Surrogate-model predictions

| Compound | System | Functional | Remark | Acceptor ionization energy (0/−) [eV] |
|---|---|---|---|---|
| 4H-SiC | complex of Na substituting for C and vanadium substituting for Si | estimated HSE | shallow levels aren't counted | 1.64 |